Surrogate-model predictions

surrogate HSE06 predicts that N at an interstitial site and an extra N atom between lattice sites side by side in m-HfO2 has a binding energy (Fermi level at the host's own trapped hole's level) of -1.76 eV.

ML-estimated HSE06 predicts that the +2 state of interstitial Zn atoms in ZrO2 (monoclinic) has a kinetic barrier to long-range diffusion of 2.11 eV.

ML-predicted HSE06 predicts that the 1NN complex of As occupying one C site with the C vacancy in 4H-SiC has a binding energy (attraction positive) for As_C(+1) + v_C(-2) → As_C–v_C(-1) of 2.11 eV.

surrogate HSE06 predicts that Te at a site normally held by O directly beside the Cu_i defect in α-Al2O3 has a pair binding energy for a Fermi level at mid-gap of 0.64 eV.

ML-HSE06 gives the Pd_Si-F_i complex in silicon a binding energy (attraction positive) for Pd_Si(0) + F_i(-1) → Pd_Si–F_i(-1) of 0.94 eV.

surrogate HSE06 predicts that a complex of the P_N substitutional defect and Ti substituting for Al at nearest-neighbour separation in wurtzite AlN in P63mc (remark: shallow levels aren't counted) has a 0/-1 ionization level above the VBM of 4.79 eV.

ML-predicted HSE06 gives a nearest-neighbor pair of an extra, interstitial silicon atom and nitrogen substituting for oxygen in α-quartz SiO2 (remark: shallow levels aren't counted) a thermodynamic charge transition level (+1/-1) from the valence band of 6.14 eV.

ML-HSE06 predicts that Sb on the La site beside O on the La site in hexagonal La2O3 (remark: shallow levels aren't counted) has a -1/-3 thermodynamic level below the CBM of 1.88 eV.